Surrogate-model predictions

At the ML-predicted r2SCAN+rVV10 level, I41/amd YSi2(101) on P2/c GdTaO4(001) (remark: this method failed a lab check: work of separation) shows a work of separation of 1.1 J/m². At the ML-predicted r2SCAN+rVV10 level, Im-3m Ir3Ge7(100) on I41/a SrZnF4(001) (remark: this method failed a lab check: work of separation) shows a work of separation of 0.5 J/m². At the ML-predicted r2SCAN+rVV10 level, cubic CoAl(111)/tetragonal LaOF(101) (remark: this method failed a lab check: work of separation) shows a work of separation of 1.7 J/m². At the ML-predicted r2SCAN+rVV10 level, cubic ScB$_{12}$(111)/rhombohedral MgTiO$_3$(0001) (remark: this method failed a lab check: work of separation) shows a work of separation of 1.2 J/m². At the ML-predicted r2SCAN+rVV10 level, trigonal CaSb$_2$O$_6$(10-11)/cubic ZrO$_2$(110) shows a work of separation of 1.9 J/m². At the ML-predicted r2SCAN+rVV10 level, Cu$_3$Au(111) bonded to Ta$_2$C(01−11) (remark: this method has passed no lab check, and failed one on pairs that react) shows a work of separation of 3.1 J/m². At the ML-predicted r2SCAN+rVV10 level, Pt(001) on LiCl(110) (rock salt structure) (remark: this method failed a lab check: a work of adhesion's change between two substrates) shows a work of separation of 0.7 J/m². At the ML-predicted r2SCAN+rVV10 level, Ta(110) bonded to ScPO$_4$(100) (remark: this method failed a lab check: a work of adhesion's change between two substrates) shows a work of separation of 1.2 J/m². At the ML-predicted r2SCAN+rVV10 level, Os(0001) bonded to Ni$_2$B(112) (remark: this method has passed no lab check, and failed one on pairs that react) shows a work of separation of 4.8 J/m². According to ML-predicted r2SCAN+rVV10, orthorhombic Cu$_2$GeTe$_3$(121)/cubic HfW$_2$(111) has a work of separation of 3.3 J/m². At the ML-predicted r2SCAN+rVV10 level, Fm-3m CoSi2(111) on R-3m BaTiF6(11-20) (remark: this method failed a lab check: work of separation) shows a work of separation of 0.4 J/m². According to ML-predicted r2SCAN+rVV10, orthorhombic LaRh(111)/cubic RbH(110) (remark: this method failed a lab check: work of separation) has a work of separation of 0.9 J/m².